Ga1 S1 Ti1 displays an ML-estimated volume resistivity of 178 μΩ cm.

Hint: Al3 Ca1 Pd1 has an ML-estimated electrical resistivity of 22 μΩ-cm.